# Output of a DFT surrogate for possibly hypothetical materials

[ML-r2SCAN+rVV10 shifted to the HSE06 gap] C14H21Ta3OIr (P-1, #2): efficiency of an ideal solar cell 0.5 μm thick by direct absorption = 12 %
[ML-r²SCAN] YIrTaSi (Cmcm): reflectance (650 nm) = 51 %
[ML-r2SCAN+rVV10] amorphous Ge33Ga16S51 (remark: a learned potential made the glass): mean coordination = 3
[ML-r2SCAN+rVV10] Y12Lu3InP16 (Pmm2, #25): density = 5.1 g/cm³
[ML-r²SCAN] KFeO (I4/mmm, #139): electronic polarisability = 7 Å³ per formula unit
[ML-r2SCAN+U+rVV10 shifted to the HSE06 gap] TlFeNpCl6 (C2, #5): onset of direct absorption at 1 per μm = 3.8 eV
[ML-r2SCAN+rVV10] CuCdSi3As5 (Pca2_1, #29): predicted least direct gap slope with log volume = -2.5 eV
[ML-r2SCAN+rVV10 with HSE06 band edges] YMgBS4 (Imma, #74), Br(S) center (remark: further charges may be stable): transition level below conduction band (+1/0) = 0.0 eV
[ML-r²SCAN] Hf2MnAg2Ir5 (P3m1, #156): Young's modulus = 214 GPa
[ML-r²SCAN] CoPd6Ag (P4/mmm): resistivity times mean free path along best axis = 8 ×10⁻¹⁶ Ω m²
[ML-r2SCAN+rVV10 with HSE06 band edges] Pnma BaCu2Se2(100) on P63/mmc K3Sb(10-11): conduction offset (film less substrate) = 0.6 eV
[ML-r2SCAN+rVV10 shifted to the HSE06 gap] B2H16N4Na18P2Te2 (I4): birefringence at long wavelengths = 0.024
[ML-r2SCAN with spin–orbit coupling] yttrium tantalate (C2/m, #12): r2SCAN gap with the coupling = 4.4 eV
[ML-r2SCAN+rVV10] Mg2Zn2Te3Se (I-42m, #121): electron mass (along c) = 0.19 m_e
[ML-r2SCAN+U] Ca2TiIrO6 (C2/m, #12): elastic constant (C13) = 144 GPa
[ML-r2SCAN+rVV10] C14H24Cl12SrN8Zr6 (Fm-3m): isochoric specific heat at 298 K = 0.68 J/(g K)
[ML-r²SCAN] Ca2Ag4Ga3Sn (P-4m2): colour CIELAB (L*) = 87
[ML-r²SCAN] La2NiAg4 (P4mm, #99): size of the spin polarisation at Fermi level = 3 %
[ML-r2SCAN+rVV10 and r2SCAN] BeAl4As4S (R3m): largest thickness coupling k2 = 0.1 %
[ML-HSE06] In8As7Sb (F-43m, #216), Sn(As) center (remark: further charges may be stable): transition level below conduction band (0/-1) = 0.2 eV
[ML-r2SCAN+rVV10] Rb12MnTl6Co2S12 (P-1, #2), 300 K: four phonon percent of heat carrying phonons scattering = 15
[ML-r²SCAN] Ca2YAgPt2In3 (Amm2, #38): reflectance (450 nm) = 50 %
[ML-r2SCAN+rVV10 shifted to the HSE06 gap] B14H8I2O4 (P21/c): refractive index at long wavelengths = 1.9
[ML-r²SCAN] NbNi9As2 (P4/mmm, #123): reflectance (450 nm) = 56 %